Estimated by a model fitted to DFT

Compound	Method	Remark	Interface separation energy [J/m2]
Au(111)/MgWO₄(010)	estimated r²SCAN+rVV10	this method failed a lab check: work of separation	0.47
Pnma PtSi(100) on P-6m2 NbN(10-10)	estimated r²SCAN+rVV10	-	1.95